Estimated by a model fitted to DFT

Q: What does surrogate HSE06 give for the Cd_Hf-S_O complex in monoclinic HfO2?
A: The binding energy for Cd_Hf(0) + S_O(+4) → Cd_Hf–S_O(+4) is 3.91 eV.

Task: estimate the surrogate HSE06 result for Hf at a site normally held by Al adjacent to the Na_i defect in wurtzite AlN.
Answer: binding energy for all-neutral constituents 1.45 eV

Q: What does ML-HSE06 give for a F atom occupying a C site paired with a Ni atom at an interstitial site in 4H-SiC (remark: shallow levels aren't counted)?
A: The energy of the +2/+1 transition above the valence band top is 1.05 eV.

Task: estimate the estimated HSE06 result for the Ag_Ga-Ta_In complex in crystalline InGaZnO4, with Ga and Zn ordered in rows (remark: shallow levels aren't counted).
Answer: +2/+1 level relative to the VBM 0.34 eV